Formula; Space group; Method; Interband ε2 (1.25 eV)
Zr6PdSi; No. 139; ML-DFT-r2SCAN; 41
Sr9In2Au4N6; No. 146; ML-r2SCAN+rVV10; 7
ScHf6Zn; No. 38; ML-DFT-r2SCAN; 35
In4CoPd3Pt3Rh; P4/mmm; ML-DFT-r2SCAN; 28
AuY4S8; F-43m; ML-DFT-r2SCAN; 1.7
ordered Ba0.5Sr0.5Cu5; No. 47; ML-DFT-r2SCAN; 20
LiScAsTe; No. 160; ML-r2SCAN+rVV10; 8
La4Ge3; I-43d; ML-DFT-r2SCAN; 21
Ti4Sb3; No. 220; ML-DFT-r2SCAN; 28
FeCr5Al2; No. 139; ML-DFT-r2SCAN; 29
NiCu3Au4; Pmmm; ML-DFT-r2SCAN; 21
Cu8AuZn4; No. 25; ML-DFT-r2SCAN; 23
ordered MgIn1.5Al0.5; No. 156; ML-DFT-r2SCAN; 55
ordered Zr1.75Ti0.25As; No. 189; ML-DFT-r2SCAN; 35
LaRu4Ni12; No. 204; ML-DFT-r2SCAN; 48
CaCu9Cr2; No. 127; ML-DFT-r2SCAN; 33
GaGeSe2; No. 140; ML-r2SCAN+rVV10; 3.9
BaRhZn; No. 129; ML-DFT-r2SCAN; 17
MgTiPt; P4/nmm; ML-DFT-r2SCAN; 28
La2Pt3Al4Sn; No. 88; ML-DFT-r2SCAN; 23
AcPt2Zn2B; No. 13; ML-DFT-r2SCAN; 25
NbAl2SbTeS4; No. 166; ML-r2SCAN+rVV10; 4.8
YTaMnGa2; No. 12; ML-DFT-r2SCAN; 26
La2AgAu3Sn4; P-4m2; ML-DFT-r2SCAN; 21